# Approximate values from a learned model for real and hypothetical materials

When Mg₄ZnCd₃Hg₈Se₄S₁₂ in I4̄2m, #121 is calculated with ML-r2SCAN+rVV10, the vibrational Helmholtz free energy at 298 K is -38 meV per atom.

We ran ML-r²SCAN on La₂Y₃Zr₃In₁₆ in Pnma, #62 and found that its density of states at the Fermi level is 0.382 per eV per atom.

When RbNaAuBi in P4̄, #81 is calculated with ML-r²SCAN, the electronic band gap at the r2SCAN level without SOC is 0.78 eV.

When Sc3Pd2Co4 in C2/m is calculated with ML-r²SCAN, the interband ε_2 at 1.5 eV is 28.1.

We ran ML-r²SCAN on Sc₃Au₄Al₇ in C2/m, #12 and found that its unscreened Drude plasma energy is 3.58 eV.

We ran ML-r2SCAN+rVV10 on Hg₃MgSe₄ in Pmn2₁, #31 and found that its vibrational Helmholtz free energy at 50 K is 19.6 meV per atom.

When RhNbO₄ in I4₁md, #109 is calculated with ML-r2SCAN+SOC, the linear-in-k valence-band spin-splitting parameter is 0.0682 eV Å.

We ran ML-r2SCAN+U and HSE06 on PrMnSiO₅ in P1̄, #2 and found that its total infrared absorption intensity is 7196 km/mol.

We ran ML-r2SCAN with HSE06 band edges on antisite Sr on the B sublattice in SrB₄N₅H in P2₁/c, #14 (in the growth limit that most favours this defect) (remark: further charges may be stable) and found that its ΔE_f(q = 0) with the Fermi energy at the VBM is 5.22 eV.

We ran ML-r²SCAN on V4Tc3Ni in R-3m and found that its Fermi-level spin polarization is 32 %.

We ran ML-r2SCAN+rVV10 on C2H8Li2Ta8O8 in C2/c and found that its elastic stiffness C66 is 77.4 GPa.

When Be on Ca's site in CaF2 in P42/mnm is calculated with ML-r2SCAN with HSE06 band edges (remark: further charges may be stable), the transition level ε(1-/0) measured down from the CBM is 0.88 eV.